Approximate values from a learned model for possibly hypothetical materials.

With ML-r²SCAN+rVV10, we obtain for amorphous Si0.75Zr0.25O0.8N0.8 (remark: a learned potential made the glass) a density of 3.5 g/cm³.